Predictions of a model fitted to DFT for materials that may not exist (not calculations):

Compound & Symmetry & Functional & Remark & Highest Γ-point phonon frequency [cm⁻¹] \\
\hline
Mg$_{4}$O(SeO$_{3}$)$_{3}$ & P-1 & ML-r²SCAN & without LO-TO splitting & 885 \\
TlCrO$_{3}$ & R-3m & ML-r²SCAN & without LO-TO splitting & 658 \\
ordered Al$_{0.2}$In$_{0.5}$Ga$_{0.3}$N & P-1 & ML-r²SCAN & without LO-TO splitting & 730 \\
Th$_{4}$Zr$_{2}$CdTe$_{6}$ & R3m & ML-r2SCAN+rVV10 & without LO-TO splitting & 186 \\
FeP3 & P-1 & ML-HSE06+D3 & without LO-TO splitting & 544 \\
Sr$_{2}$Lu$_{2}$O$_{5}$ & Ima2 & ML-r²SCAN & without LO-TO splitting & 673 \\
Ba2NdGdCl10 & Pnnm & ML-r2SCAN+rVV10 & without LO-TO splitting & 274 \\
CdEu$_{2}$PtO$_{5}$ & P-4b2 & ML-PBEsol+U & without LO-TO splitting & 648 \\
PtV$_{2}$O$_{7}$ & P2$_{1}$/c & ML-r²SCAN & without LO-TO splitting & 986 \\
Tl$_{3}$InGaHF$_{10}$ & Pmmn & ML-r2SCAN+rVV10 & without LO-TO splitting & 1948 \\
Rb$_{2}$PbP$_{4}$O$_{12}$ & I-4 & ML-r²SCAN & without LO-TO splitting & 1245 \\
Hf$_{2}$TiSiTe$_{8}$ & I-4 & ML-r²SCAN & without LO-TO splitting & 340 \\
ZnIn$_{2}$C$_{8}$N$_{8}$ & R3 & ML-r2SCAN+rVV10 & without LO-TO splitting & 2391 \\
Lu$_{2}$Fe$_{2}$Si$_{2}$C & C2/m & ML-r²SCAN & without LO-TO splitting & 818 \\
Rb$_{2}$CaV$_{4}$O$_{12}$ & P4/nbm & ML-r²SCAN & without LO-TO splitting & 996 \\
TiGeAs & P4/nmm & ML-r²SCAN & without LO-TO splitting & 287 \\